Estimated by a model fitted to DFT

According to estimated r²SCAN+rVV10, tetragonal WSi2(110) deposited on hexagonal WC(10-11) has an ideal work of separation of 4.61 J/m².
At the estimated r²SCAN+rVV10 level, hexagonal Nd(0001) deposited on C49 ZrSi2(010) shows an ideal work of separation of 3.29 J/m².
According to estimated r²SCAN+rVV10, B1 LaBi(100) deposited on cubic Sr3SnO(100) has an ideal work of separation of 0.99 J/m².
At the estimated r²SCAN+rVV10 level, D0a Cu3Al(100) deposited on AlB2-type YbSi2(11-21) shows an ideal work of separation of 2.33 J/m².